A fitted model's guesses

| Crystal | Symmetry | System | Theory | Remark | Result |
|---|---|---|---|---|---|
| Pt₁₅In₄P | P4/mmm | - | ML-DFT (r2SCAN) | - | formation energy -0.4 eV/atom |
| RaYFe₂O₅ | P2₁ | - | ML-DFT (r2SCAN) | - | shear modulus 49 GPa |
| Sc15Zn9Ga6Si5 | Fd-3m | neutral Sc vacancy, Sc-rich | ML-DFT (r2SCAN) | - | formation energy 1.9 eV |
| P-1 HfZrO4(101) [baddeleyite (-101)] on Cmc21 Y3GaO6(110) | - | - | ML-r²SCAN+rVV10 | this method failed a lab check | work of separation 2.1 J/m² |
| junction between β-Sc₀.₅Al₁.₅O₃ and β-Ga₂O₃, strained to β-Ga₂O₃ (010) | - | - | an ML model of a dielectric-dependent hybrid + SOC | this method failed a lab check | hole barrier from the first layer into the second -0.1 eV |
| Li₆CdBi₅ | P3 | (0001)-oriented surface | ML-DFT (r2SCAN) | - | surface energy 0.3 J/m2 |
| SiO₂ (001) [P4₁2₁2]/LaGaO₃ (100) junction | - | - | ML-r²SCAN+rVV10 with HSE06 band edges | - | valence offset (film less substrate) -1.4 eV |
| TaNbTl₆Se₈ | I-43m | - | ML-DFT (r2SCAN) | - | electronic permittivity by r2SCAN 7.4 |
| SrGa₂Te₂S₂ | R-3m | - | ML-r²SCAN+rVV10 | - | hole mass 0.9 m_e |
| junction between β-AlGaO₃ and β-Ga₀.₅Al₁.₅O₃, strained to β-Al₀.₅Ga₁.₅O₃ (001) | - | - | an ML model of a dielectric-dependent hybrid + SOC | this method failed a lab check | electron barrier from the first layer into the second 0.4 eV |
| PtSi on 3C-SiC(001) | - | - | ML-DFT (r2SCAN) | - | interface energy 1.1 J/m² |
| Zn₂TiO₄ | R-3 | Ga incorporated on the Zn sublattice, growth conditions most conducive to defect formation | ML-r²SCAN with HSE06 band edges | further charges may be stable | formation energy with Fermi level in mid gap -0.7 eV |
| V2O5 | Pnma | interstitial H | ML-hybrid DFT (HSE06) | further charges may be stable | transition level above valence band (+1/0) 2.6 eV |
| Ca4B6O12Se | P-1 | - | ML-DFT (r2SCAN) | - | predicted band gap 4.7 eV |
| Zn₂SnS₃ | C2/c | (20-1)-oriented surface | ML-RPBE | - | adsorption energy of H by RPBE 1.1 eV |
| Eu on Cd2SeTe(001) | - | - | ML-DFT (r2SCAN) | - | interface energy -4.5 J/m² |
| junction between AlAs₀.₅P₀.₂₅Sb₀.₂₅ and Si, strained to InP (001) | - | - | ML-HSE06 + SOC | this method failed a lab check | hole barrier from the first layer into the second -0.2 eV |
| LaIr2 on CdSe(10-10) | - | - | ML-DFT (r2SCAN) | - | interface energy -0.3 J/m² |
| La₂BeTiO₆ | P2₁/c | - | ML-hybrid DFT (HSE06) | - | electronic permittivity 4.7 |
| D1a WNi₄ | - | - | ML-DFT (r2SCAN) | - | resistivity at 300 K 27 μΩ cm |
| ZrOs₂/c-BN (110) metal-semiconductor junction | - | - | ML-r²SCAN with HSE06 band edges | this method failed a lab check | electron barrier 2.9 eV |
| Sc₇Ge₂Te₂ | Imm2 | interchange of one Ge atom and one Te atom, charge: 0 | ML-DFT (r2SCAN) | - | energy to exchange two nearby atoms 0.5 eV |
| Ge–As–Se glass (6 at.% Ge, 35 at.% As and 59 at.% Se) | - | - | ML-hybrid DFT (HSE06) | a learned potential made the glass | predicted gap without tail states 2.3 eV |
| ZnB2ZrN4 | I-42m | B on Zr's site | ML-r²SCAN with HSE06 band edges | further charges may be stable | transition level above valence band (0/-1) 0.7 eV |
| junction between GaP₀.₆₈₇₅As₀.₃₁₂₅ and Ge₀.₇₅Si₀.₂₅, strained to GaAs (001) | - | - | ML-HSE06 + SOC | this method failed a lab check | hole barrier from the first layer into the second -0.5 eV |
| Sr₂CaO₃ | C2/m | Sr self-interstitial | ML-r²SCAN with HSE06 band edges | further charges may be stable | transition level above valence band (+1/0) 4.9 eV |
| CoPd6Zn | P4/mmm | (112) surface | ML-RPBE | - | adsorption energy of H by RPBE -0.4 eV |
| In–Ge–Si–Se glass (13 at.% In, 19 at.% Ge, 29 at.% Si and 39 at.% Se) | - | - | ML-r²SCAN+rVV10 | a learned potential made the glass | Young's modulus 45 GPa |
| Al₂Se₃O₁₂ | Pbcn | O self-interstitial, growth conditions most conducive to defect formation | ML-r²SCAN with HSE06 band edges | further charges may be stable | formation energy with Fermi level in mid gap 3.2 eV |
| W3Sn2Ge3P6 | I-43m | W vacancy | ML-DD-RSH-CAM | further charges may be stable | transition level above valence band (0/-1) 0.4 eV |
| Ca₂SnO₄ (010)/SrZnO₂ (001) junction | - | - | ML-r²SCAN+rVV10 with HSE06 band edges | - | valence offset (film less substrate) -0.7 eV |